Approximate values from a learned model for real and hypothetical materials (not first-principles results)

[ML-DFT (r2SCAN)] Sr-Ir-In compound SrIr2In9 (space group P6/mmm), (10-11) face: electron work function = 3.87 eV
[ML-DFT (r2SCAN)] scandium hafnium titanium nitride Sc3Hf4TiN8 (space group R-3m), (10-11) face: electron work function = 3.09 eV